compound, symmetry, method, remark, estimated band gap [eV]
Ba4Cu7Sn19, I-43m, ML-HSE06 hybrid DFT, -, 0.0
Sr2CdSn5S7, P-1, ML-HSE06 hybrid DFT, -, 1.1
KBi2Br2F7, P4/mbm, ML-HSE06 hybrid DFT, -, 2.4
Pr2SiO4Te, P21/c, ML-HSE06 hybrid DFT, 4f levels left out, 2.8
Li3In2GaTe6, I-42d, ML-HSE06 hybrid DFT, -, 2.3
Fe3C6N8S3, P-6, ML-HSE06 hybrid DFT, -, 2.2
ThRuP8, P-31c, ML-DD-RSH-CAM with spin-orbit coupling, -, 0.6
Ba5Ac3Yb2Al5Se12S8, P-1, ML-DD-RSH-CAM with spin-orbit coupling, -, 2.4
SrAlSb2, C2/c, ML-G0W0 with spin-orbit coupling, -, 1.1
Tl3AsO3, R3m, ML-HSE06 hybrid DFT, -, 2.2
TlLaW2O8, I-4, ML-HSE06 hybrid DFT, -, 4.1
ordered Ba0.75Ca0.25Al2O4, P-31m, ML-HSE06 hybrid DFT, -, 5.9
NaCuInGaTe4, I-4, ML-DD-RSH-CAM with spin-orbit coupling, -, 1.7
ordered Ba0.8Ca0.2S, Immm, ML-GW (G0W0 from r²SCAN), -, 3.8
Sc3NbCo2Ag4Sn2, P4/mmm, ML-HSE06 hybrid DFT, -, 0.0
Sr3V6Cu4O26, P1, ML-HSE06 hybrid DFT, -, 1.7
C15H10Br2O, P-1, ML-HSE06 hybrid DFT, -, 3.4
Ba3Hf3Sc2O12, Cmm2, ML-HSE06 hybrid DFT, -, 5.2
Be2GeS4, I-42m, ML-HSE06 hybrid DFT, -, 3.2
BaSrCoF6, Pmma, ML-HSE06 hybrid DFT, -, 5.1
Si25H27N3O4, P1, ML-HSE06 hybrid DFT, -, 3.1
SrMgSe2, R-3m, ML-HSE06 hybrid DFT, -, 3.1
Cu2CoSe4, Imma, ML-HSE06 hybrid DFT, -, 0.0
CaSn3Se4, Pmm2, ML-HSE06 hybrid DFT, -, 0.4